| crystal | space group | case | theory | remark | result |
|---|---|---|---|---|---|
| a-Hf31.6Al6O43.1N19.4 | - | - | ML-r²SCAN | a learned potential made the glass | static dielectric constant ε_0 21.1 |
| Hf6CrRe5 | Immm, No. 71 | - | ML-r²SCAN | - | heat of formation -0.32 eV per atom |
| Y6SnSi2 | Immm, No. 71 | - | ML-r²SCAN | - | plasma frequency 1.41 eV |
| ZrHfSi (001) surface | I4/mmm, No. 139 | - | ML-r²SCAN | - | E_vac − E_F 3.16 eV |
| BeTe(110) covered by Ti2Ga | - | - | ML-r²SCAN | - | interface energy per unit area 0.69 J m⁻² |
| ordered GaSb0.8P0.2 | I-4, No. 82 | temperature: 300 | ML-r²SCAN | - | κ_L (avg., isotopically pure, 300 K, r2SCAN-BTE) 20.8 W m⁻¹ K⁻¹ |
| Ti3Rh5 on O-terminated diamond(111) | - | - | ML-r²SCAN with HSE06 band edges | this method failed a lab check | Schottky barrier Φ_n 3.63 eV |
| amorphous indium-germanium-tellurium-sulfur (37 at.% In, 16 at.% Ge, 15 at.% Te and 32 at.% S) | - | - | ML-r²SCAN+rVV10 | a learned potential made the glass | Young's modulus 36.6 GPa |
| a-Si15.6Sr9.7Hf7.8Al4.1O62.8 | - | - | ML-r²SCAN+rVV10 | a learned potential made the glass | formation energy -3.30 eV per atom |
| Sc4Ga15Cu4Au5 (011) surface | P-1, No. 2 | - | ML-r²SCAN | - | E_vac − E_F 4.33 eV |
| nickel dichromate | P2_1, No. 4 | - | ML-HSE06 | - | predicted bandgap energy 3.27 eV |
| Tl2Ge3O7 | P-42_1m, No. 113 | - | ML-r²SCAN | without LO-TO splitting | highest Γ-point phonon frequency 895 cm^-1 |
| AgScSe2(0001) on top of CuInSe2(101) | - | - | ML-r²SCAN+rVV10 | this method failed a lab check | ideal work of separation 0.73 J m⁻² |
| amorphous Ti75P25 | - | - | ML-r²SCAN | a learned potential made the glass | mass per unit volume 4.62 g/cm³ |
| TiNbMoZn | P4mm, No. 99 | - | ML-r²SCAN | - | plasma frequency 4.39 eV |
| Al0.9375Ga0.0625As–Si0.34375Ge0.625Sn0.03125 heterointerface (substrate: GaAs(001)) | - | - | ML-HSE06+SOC | this method failed a lab check | E_v(Al0.9375Ga0.0625As) - E_v(Si0.34375Ge0.625Sn0.03125) -0.93 eV |